Estimated by a model fitted to DFT

Formula; Theory; Remark; W_sep [J/m²]
tetragonal MoO2(101)/InBO3(10-11) stack; ML-estimated r²SCAN+rVV10; this method failed a lab check: work of separation; 1.46